Estimates from a network trained on simulations for possibly hypothetical materials (not simulated directly)

With ML-r2SCAN meta-GGA, we obtain for the crystalline TaZrC₂/a-HfSiO₄ interface (remark: a learned potential made the glass) an unrelaxed W_sep of 1.3 J/m².
With ML-r2SCAN meta-GGA, we obtain for the La₃Au/a-HfO₂ interface (remark: a learned potential made the glass) an unrelaxed W_sep of 3.1 J/m².
Calculations on the Ru₃Fe/a-SiO₂ interface with ML-r2SCAN meta-GGA (remark: a learned potential made the glass) yield an unrelaxed W_sep of 0.9 J/m².
Calculations on Os3Sr on amorphous HfSiO4 with ML-r2SCAN meta-GGA (remark: a learned potential made the glass) yield an unrelaxed W_sep of 1.7 J/m².
With ML-r2SCAN meta-GGA, we obtain for the crystalline Ni₃Ir/a-HfO₂ interface, with 7 interfacial O atoms per nm² (remark: a learned potential made the glass) an unrelaxed W_sep of 2.0 J/m².
With ML-r2SCAN meta-GGA, we obtain for crystalline Hf3NbN4 on amorphous Al2O3 (remark: a learned potential made the glass) an unrelaxed W_sep of 1.0 J/m².
Calculations on the Al₃Nb/a-HfSiO₄ interface, with 4.5 interfacial O atoms per nm² with ML-r2SCAN meta-GGA (remark: a learned potential made the glass) yield an unrelaxed W_sep of 1.6 J/m².
Calculations on W3Ta on amorphous SiO2 with ML-r2SCAN meta-GGA (remark: a learned potential made the glass) yield an unrelaxed W_sep of 2.1 J/m².
Calculations on MoSi on amorphous ZrO2 with ML-r2SCAN meta-GGA (remark: a learned potential made the glass) yield an unrelaxed W_sep of 1.6 J/m².
With ML-r2SCAN meta-GGA, we obtain for crystalline Ir3Zn on amorphous Al2O3 (remark: a learned potential made the glass) an unrelaxed W_sep of 1.3 J/m².
With ML-r2SCAN meta-GGA, we obtain for crystalline Ta3Ca on amorphous Al2O3 (remark: a learned potential made the glass) an unrelaxed W_sep of 3.5 J/m².
With ML-r2SCAN meta-GGA, we obtain for CdCr on amorphous Al2O3 (remark: a learned potential made the glass) an unrelaxed W_sep of 0.6 J/m².
With ML-r2SCAN meta-GGA, we obtain for the Ni₃Cr/a-ZrO₂ interface (remark: a learned potential made the glass) an unrelaxed W_sep of 2.2 J/m².
Calculations on the Al₃Ca/a-Al₂O₃ interface, with 7 interfacial O atoms per nm² with ML-r2SCAN meta-GGA (remark: a learned potential made the glass) yield an unrelaxed W_sep of 2.4 J/m².
Calculations on the crystalline Hf₃VC₄/a-HfO₂ interface with ML-r2SCAN meta-GGA (remark: a learned potential made the glass) yield an unrelaxed W_sep of 1.9 J/m².
With ML-r2SCAN meta-GGA, we obtain for the crystalline VNbN₂/a-Al₂O₃ interface (remark: a learned potential made the glass) an unrelaxed W_sep of 1.4 J/m².